Machine-learning estimates:

[ML-r2SCAN+rVV10] La5Ge3N [No. 140]: formation enthalpy = -1.08 eV/atom
[ML-r2SCAN+rVV10] BaRh5Sb3 [Cmcm]: predicted energy gap = 0.00 eV
[ML-r2SCAN+rVV10] Ca3MgPt8 [No. 160], V_Ca^×, Ca-rich growth conditions: ΔE_f = 3.12 eV
[ML-r2SCAN meta-GGA] LiAg3As3PS8 [No. 4]: average electron effective mass = 1.33 m_0
[ML-r2SCAN meta-GGA] melt-quenched amorphous Te46Hf29B12Si13 (remark: a learned potential made the glass; the modulus is about 15% above a fully relaxed glass's): Young's modulus = 41.6 GPa
[ML-r2SCAN meta-GGA] Ba2Mg6Zn4Pt9Rh2 [No. 38]: formation enthalpy = -0.70 eV/atom
[ML-r2SCAN meta-GGA] RuAlGe [No. 43]: compression modulus = 174 GPa
[ML-r2SCAN+U+rVV10] CrUO4 [No. 60]: elastic shear modulus = 80 GPa
[ML-r2SCAN meta-GGA] RaCa3Ta2N6 [No. 8]: static dielectric constant κ = 14.5
[ML-r2SCAN+rVV10] monolayer PbI2 on Pt(111): work per unit area to rigidly separate the interface = 0.57 J/m2
[ML-r2SCAN with HSE06 band edges] Sn3GeO8 [No. 71], Al_Sn, at the allowed chemical potentials that minimize its formation energy (remark: further charges may be stable): formation energy with the Fermi level at midgap = 1.27 eV
[ML-r2SCAN meta-GGA] CaPtGa3 [No. 63]: formation enthalpy = -0.75 eV/atom